A fitted model's guesses for real and hypothetical materials (not first-principles results).

Ba2Al2GaBO8 (P212121, #19)
functional: ML-r2SCAN
static dielectric constant: 10.3

Ca2Nb2O7 (P21, #4)
functional: ML-r2SCAN
static dielectric constant: 40.2